Properties predicted by machine learning:

a-Se0.48Sb0.33Ga0.11Si0.08; an ML model of a learned potential; density ρ 4.9 g/cc
AgAlO2 (No. 33), point defect F_O; ML-r²SCAN with HSE06 band edges (remark: further charges may be stable); (0/1−) defect level above the top of the valence band 2.5 eV
Ca2AgSn5 (I-42m), (110) surface; ML-DFT-LDA; electron work function 3.9 eV
Zn4P6N12O (No. 217); ML-r²SCAN; high-frequency relative permittivity 4.1
CaF2-type NiSi2 (111)/hexagonal Ho (0001) interface; ML-r²SCAN+rVV10 (remark: this method failed a lab check); work of separation per unit area 3.4 J m-2
Cd (0001)/1L-ZrSe2 contact; ML-r²SCAN+rVV10 with HSE06 band edges (remark: this method failed a lab check); barrier height ΦBn 0.2 eV
ZnSiN2 (No. 33), point defect P_Si; ML-DD-RSH-CAM (remark: further charges may be stable); (1+/0) defect level above the top of the valence band 5.7 eV
MnFeCo4 (No. 156); ML-r²SCAN; bulk modulus K 188 GPa